Q: What does ML-r2SCAN meta-GGA give for Sr2YNp2BiI2O16 in P-1?
A: The static permittivity is 17.3.

Q: What does ML-r2SCAN with hybrid band edges give for the Si$_{0.9}$Hf$_{0.1}$O$_{2}$/InAlAs$_{2}$ interface (remark: a learned potential made the glass; this method failed a lab check)?
A: The electron barrier is 3.38 eV.

Task: estimate the ML-r2SCAN+rVV10 result for the PdCoO$_{2}$(0001)/yttrium monoselenide (100) interface (remark: this method failed a lab check).
Answer: work of separation 3.89 J/m²

Task: estimate the ML model of a dielectric-dependent hybrid+SOC result for the yttrium scandate/PbZr$_{0.25}$Ti$_{0.75}$O$_{3}$ interface grown on Ba$_{0.5}$Pb$_{0.5}$ZrO$_{3}$(001) (remark: this method failed a lab check).
Answer: electron barrier from the first layer into the second -2.79 eV